Surrogate-model predictions

According to estimated HSE06 hybrid DFT, Au on a lattice site adjacent to Al on a lattice site in diamond cubic silicon has an association energy for Al(Si)^{1-} + Au(Si)^{1-} -> (Al(Si)-Au(Si))^{2-} (energy released on pairing) of 0.31 eV.